Estimated by a model fitted to DFT

- silicon, Sc_Si substitution next to a Co interstitial: estimated HSE06 equilibrium binding energy at mid-gap 0.8 eV
- TiO2, Cl_i(+3), anatase: ML-predicted HSE06 migration barrier 1.49 eV
- rutile GeO2, Na on the Ge site beside substitutional Ga on the O sublattice: ML-HSE06 (remark: shallow levels aren't counted) (-1/-2) level measured from the valence band maximum 3.01 eV
- zinc-blende AlAs (space group F-43m), Nb_Al substitutional defect in the first coordination shell of the F_i defect: surrogate HSE06 (remark: shallow levels aren't counted) transition level below conduction band (+1/0) 1.08 eV
- TaN (space group P-6m2), vacancy-mediated Mo diffusion, WC-type, on N's site, paired with a vacancy of N: estimated r2SCAN migration barrier 4.9 eV
- zinc-blende ZnTe, interstitially diffusing As in the +1 charge state: surrogate r2SCAN migration barrier 0.47 eV
- bixbyite In2O3, Ga(In) diffusing via V(In), q = -3: estimated HSE06 migration energy 2.09 eV
- wurtzite ZnO, Ta_Zn-F_i pair: surrogate HSE06 binding energy when E_F lies at the conduction band's bottom 0.9 eV
- InGaZnO4 (space group P2/m), complex of a Na_Zn substitution and substitutional rhenium on the indium sublattice, an ordered alloy: ML-HSE06 (remark: shallow levels aren't counted) +1/0 level, VBM-referenced 2.45 eV
- hexagonal La2O3, N on O's site next to interstitial Co: ML-predicted HSE06 (remark: shallow levels aren't counted) thermodynamic +7/+6 level above the valence band 0.94 eV
- fluorite CaF2, first-neighbour pair formed by As on the F sublattice and the Na-on-Ca substitution: ML-HSE06 (remark: shallow levels aren't counted) position of the +2/+1 level above the VBM 3.01 eV
- β-Ga2O3, Li_Ga-Be_i pair: ML-estimated HSE06 (remark: shallow levels aren't counted) transition level above valence band (+2/+1) 0.37 eV
- beta-Si3N4, one Na atom in place of a host Si atom directly beside a single In atom replacing Si: ML-estimated HSE06 (remark: shallow levels aren't counted) depth of the 0/-1 level below the CBM 4.8 eV
- wurtzite GaN (space group P63mc), V_Ga-N_i complex: ML-estimated HSE06 (remark: shallow levels aren't counted) ε(0/-1) − E_V 2.23 eV
- alpha-quartz SiO2, P_Si-Zn_Si pair: surrogate HSE06 Fermi-level-dependent binding energy at the conduction band's bottom -0.52 eV
- 2H-MoS2 (space group P63/mmc), Be on Mo's site next to O on S's site: estimated HSE06 Fermi-level-dependent binding energy at the conduction band's bottom 0.21 eV
- zinc-blende GaAs, Ti substituting for Ga beside Ti at a Ga site: ML-HSE06 (remark: shallow levels aren't counted) transition level for +1/0 relative to the VBM 0.59 eV
- Si2N2O (space group Cmc21), complex of a vacant N site and Sn on the Si sublattice at nearest-neighbour separation: estimated HSE06 binding energy at E_F = mid-gap 2.12 eV
- HfO2 (space group Pca21), P migration by the interstitial mechanism, polar orthorhombic, charge -3: estimated r2SCAN migration energy 1.4 eV
- C-type Y2O3, one O atom in an interstitial position adjacent to the Co interstitial: ML-estimated HSE06 fixed-charge binding energy (q = +1) 1.42 eV
- diamond, substitutional silver on the carbon sublattice next to a Cl_C substitution: ML-predicted HSE06 binding energy for E_F pinned at mid-gap 5.67 eV
- 4H-SiC, B_C substitution next to interstitial F: ML-HSE06 reaction energy gain for B_C(0) + F_i(+1) → B_C–F_i(+1) 2.17 eV
- α-Al2O3, nearest-neighbour configuration of the K-on-Al substitution and Hf on the Al sublattice: estimated HSE06 binding energy of the complex formed via Hf_Al(+1) + K_Al(+2) → Hf_Al–K_Al(+3) -0.18 eV
- Hf0.5Zr0.5O2 in hafnia's polar orthorhombic form, with Hf and Zr in alternate (001) planes, 1NN complex of Be occupying one Zr site with a single Ca atom replacing Zr: ML-HSE06 binding energy (positive if they attract) (Be_Zr(-1) + Ca_Zr(0) → Be_Zr–Ca_Zr(-1)) 1.57 eV